ZrSn5S2O16 (P-1) / ML-r²SCAN / electron mass (along c) 1.31 m_e
lithium peroxide (I4/mcm) / ML-r²SCAN+rVV10 / electron mass (along c) 0.73 m_e
Sr2AcLuO5 (I4/mcm) / ML-r²SCAN / electron mass (along c) 0.61 m_e
PuCrPbO6 (P-31c) / ML-r²SCAN / electron mass (along c) 11.6 m_e
MnGe3Cl8 (R-3m) / ML-r²SCAN+U+rVV10 / electron mass (along c) 2.61 m_e
Cs3Na(O2)4 (I-42m) / ML-r²SCAN / electron mass (along c) 17.5 m_e
Se6H4Cl2O (P21/c) / ML-r²SCAN+rVV10 / electron mass (along c) 1.57 m_e
K9Na3Sr9Ca3Al4Sb16 (I4/m) / ML-r²SCAN+rVV10 / electron mass (along c) 0.46 m_e
TaInGe2O8 (I-4m2) / ML-r²SCAN / electron mass (along c) 0.58 m_e
C7H8BrNOZn (P212121) / ML-r²SCAN+rVV10 / electron mass (along c) 5.8 m_e
SrZnN14 (Pnma) / ML-r²SCAN / electron mass (along c) 5.1 m_e
CaSiP2O8 (C2/m) / ML-r²SCAN / electron mass (along c) 0.62 m_e
ordered Sr0.5Ca3.5BeO5 (P21/c) / ML-r²SCAN / electron mass (along c) 0.73 m_e
BeMgSe2 (R-3m) / ML-r²SCAN / electron mass (along c) 0.41 m_e
AgCa2N (R-3m) / ML-r²SCAN+rVV10 / electron mass (along c) 0.66 m_e
Mg2SrP2 (Fddd) / ML-r²SCAN+rVV10 / electron mass (along c) 0.65 m_e
Zn10BaSe8S3 (P-4) / ML-r²SCAN / electron mass (along c) 0.195 m_e
CsLa2LuBeBi2Se9 (C2/m) / ML-r²SCAN+rVV10 / electron mass (along c) 1.38 m_e
NbSrF7 (Cc) / ML-r²SCAN / electron mass (along c) 11.7 m_e
ordered FeSe1.5S0.5 (P21) / ML-r²SCAN+rVV10 / electron mass (along c) 1.48 m_e
TiPbO4 (P4) / ML-r²SCAN / electron mass (along c) 0.51 m_e
Y6Zn2BaO12 (P-6) / ML-r²SCAN / electron mass (along c) 0.47 m_e
SnTl3Zr2SbSe8 (P63mc) / ML-r²SCAN+rVV10 / electron mass (along c) 0.69 m_e
nickel fluosilicate (P-31c) / ML-r²SCAN+U / electron mass (along c) 25.5 m_e